Crystal, Symmetry, Case, Theory, Remark, Result
ZrNiGe2, P4/nmm, -, ML-r2SCAN, -, imaginary part of the interband dielectric function at 0.5 eV 72
orthorhombic AlAgSe₂, Pna2₁, "point defect Alᵢ, in the growth that favours it most", ML-r²SCAN+rVV10 with HSE06 band edges, further charges may be stable, "defect formation energy ΔH_D,q (q = 0, E_F = E_V) 4.33 eV"
tetragonal MnAg₂GeO₄, I4̄, -, ML-r2SCAN, -, predicted bandgap volume deformation potential α_V 0.69 eV
triclinic AgH₂V₃O₉, P1̄, -, ML-r2SCAN, -, elastic constant C11 73 GPa